Machine-learning estimates for known or invented materials

ML-r²SCAN run on TaInHg2O6 (space group Cm) finished: effective mass of electrons = 0.36 m₀
ML-r2SCAN+rVV10 run on H12B3P2N (space group Amm2) finished: effective mass of electrons = 1.06 m₀
ML-r2SCAN+rVV10 run on C7H7NO4S (space group P21/c) finished: effective mass of electrons = 5.6 m₀
ML-r2SCAN+rVV10 run on Ca3GaSb3 (space group Cmce) finished: effective mass of electrons = 0.38 m₀
ML-r²SCAN run on Al11Be2B13O38 (space group R3) finished: effective mass of electrons = 0.64 m₀
ML-r2SCAN+rVV10 run on C6H6P2Cl4N2 (space group P-1) finished: effective mass of electrons = 4.0 m₀
ML-r²SCAN run on ReB6O12 (space group P-1) finished: effective mass of electrons = 14.7 m₀
ML-r2SCAN+rVV10 run on Tl3H19C9Se3O12 (space group Pna21) finished: effective mass of electrons = 3.4 m₀
ML-r2SCAN+U run on CuLa2SiO6 (space group P21/c) finished: effective mass of electrons = 3.7 m₀
ML-r2SCAN+rVV10 run on ThBa3Se7 (space group Imm2) finished: effective mass of electrons = 0.48 m₀
ML-r2SCAN+rVV10 run on Cu8Ag16P8PoS31 (space group P1) finished: effective mass of electrons = 0.50 m₀
ML-r²SCAN run on Nb8TaB12N3O48 (space group P-42m) finished: effective mass of electrons = 5.2 m₀